Approximate values: calculated results with some random noise added.

Turning to Sn migration by the vacancy mechanism in ZrN (Fm-3m, rock-salt, on Zr's site, paired with a vacancy of Zr), the approximate r2SCAN meta-GGA maximum E_saddle among steps that move the dopant amounts to about 1.22 eV.
The approximate HSE06 hybrid DFT prediction for the transition level ε(+1/0) measured down from the CBM of O on N's site next to Si on B's site in h-BN (P63/mmc) is about 4.15 eV.
The approximate r2SCAN meta-GGA prediction for the energy barrier for migration within the (0 0 1) plane of migration of the Fe_Y–V_Y pair in rhombohedral YOF (R3̄m, q=-3, unpaired electrons: 5) is about 3.2 eV.
In the approximate HSE06 + spin-orbit coupling description of the P-doped a-Ti₀.₃₃Si₀.₆₇/Si contact (sample 1, dopant on Si site 1 in plane 5, with 4 Si neighbors), the change in electron Schottky barrier height is -1.13 eV.
Applied to a P-on-Si substitution paired with a Ga-on-Si substitution in zincblende Si₀.₅Ge₀.₅ (an ordered alloy) (remark: Ga_Si–P_Si(0) can rearrange into a lower defect; P_Si(+1) can rearrange into a lower defect), approximate HSE06 hybrid DFT gives the binding energy for neutral defects (energy released on pairing) as 1.60 eV.
In the case of a rhombohedral NdAlO₃(0001)/hexagonal MoS₂(0001) junction (remark: 4f levels left out), the conduction band offset of the film with respect to the substrate from approximate r2SCAN+rVV10 with HSE06 band edges is 2.13 eV.
The table lists the approximate r2SCAN meta-GGA lowest obtained energy ΔE_min at 3.89 Å defect spacing and charge 0, measured from the closest-pair configuration for a P-on-Si substitution paired with a C-on-N substitution in Si₂N₂O (Cmc2₁) as 1.25 eV.
Note on TiN(001) on Li2SiO3(100) (lithium metasilicate structure) (remark: this method failed a lab check: a work of adhesion's change between two substrates): work of interfacial separation per unit area with approximate r2SCAN+rVV10 is 0.3 J/m².
Estimated transition level ε(−1/−3) measured down from the CBM for a Zr monovacancy paired with a Ta-on-Hf substitution in ordered Hf₀.₅Zr₀.₅O₂ (Pc, an ordered alloy) (remark: Ta_Hf–v_Zr can rearrange into a lower defect) (approximate HSE06 hybrid DFT): 3.55 eV.
